* C10H6B2O4Se2 (P21/c): ML-r2SCAN+rVV10 estimated least direct gap 2.7 eV
* C25H20F4O8Se4Si (I-4): ML-DFT-HSE06 estimated least direct gap 4.0 eV
* C10H14N2O6 (C2): ML-r2SCAN+rVV10 estimated least direct gap 4.3 eV
* MgB2C2 (Pbcn): ML-DFT-PBEsol estimated least direct gap 1.3 eV
* PbBF4Br (C2/m): ML-DFT-HSE06 estimated least direct gap 4.9 eV
* PbNi(BO3)2 (R-3): ML-DFT-HSE06 estimated least direct gap 3.1 eV
* YGa3O6 (Cm): ML-DFT-HSE06 estimated least direct gap 4.7 eV
* ScAl2La3O9 (P-3m1): ML-DFT-r2SCAN estimated least direct gap 4.0 eV